Machine-learning estimates, not calculations

{"compound": "TaSb2(20-1) with an Y2C(0001) overlayer", "method": "ML-predicted r2SCAN+rVV10", "ideal work of separation (W_sep) [J/m2]": 2.64}
{"compound": "Pm-3m HoTl(110) on Fm-3m Cu(100)", "method": "ML-predicted r2SCAN+rVV10", "ideal work of separation (W_sep) [J/m2]": 2.66}